Estimates, from a fitted model

ML-estimated volume per atom [Å³/atom]
K₂SnZnTe₄: 33.0
Rb₂TmCl₄: 33.5
FeSb(SeH)₂: 18.20
NaZr₂AsSe₂: 21.9
Cl₁₀ILi₃PrRb₅: 29.6
Tb2Sc5: 27.0
Gd₇Ni₂Te₂: 26.9
Y₂As₃Si₅: 21.0
C2/m Pt₂AgBaF₁₁: 14.81
SrSc₂As₂H₂O₁₀: 12.15
Cs₃Er₇BCl₂₀: 27.9
Cs₂YbS₄: 31.0
BaAu2P2: 22.1
P-1 Li2Al3PO8: 10.76
Y₂Fe₂Pb: 21.4
C2/m HIr₄S₄F₆: 14.39
Pnma Cd₂SeCl₂O₃: 18.53
Ba3BeB6S13: 20.9